Machine-learning estimates, not calculations

Crystal, Functional, Remark, Work of separation [J/m²]
IrO₂(100) [P4₂/mnm] deposited on HfN(100) [Fm-3m], estimated r²SCAN+rVV10, -, 4.33
V(110) on MgSiN2(100) (β-NaFeO2 structure), estimated r²SCAN+rVV10, this method failed its lab check, 2.97
P63/mmc Mg(0001) on Immm Rb2PtS2(001), estimated r²SCAN+rVV10, this method failed a lab check: work of separation, 0.27
VIr₃(100) [Pm-3m] deposited on ScSi(111) [Cmcm], estimated r²SCAN+rVV10, -, 4.68